Machine-learning estimates, not calculations

TiSi2(010) (Fddd) on top of Y2MoO6(110) by ML-r2SCAN+rVV10 (remark: this method failed a lab check: work of separation) → ideal work of separation 1.1 J/m2
ScPdSb(100) on top of CsBr(100) by ML-r2SCAN+rVV10 → ideal work of separation 0.7 J/m2
BeTe(110) on top of InSe(0001) (P6_3/mmc) by ML-r2SCAN+rVV10 → ideal work of separation 0.2 J/m2
Fe2B(211) on top of Fe3Al2Si4(021) by ML-r2SCAN+rVV10 → ideal work of separation 3.9 J/m2
MgAu(100) on top of NaScO2(10-14) by ML-r2SCAN+rVV10 (remark: this method failed a lab check: work of separation) → ideal work of separation 1.5 J/m2
CaF2(110) on top of NaInS2(10-14) by ML-r2SCAN+rVV10 → ideal work of separation 0.7 J/m2
Ag2MoO4(110) on top of Ca3SiO(100) by ML-r2SCAN+rVV10 → ideal work of separation 2.3 J/m2
Fm-3m Co(110) on Cmcm HfTe5(010) by ML-r2SCAN+rVV10 → ideal work of separation 1.3 J/m2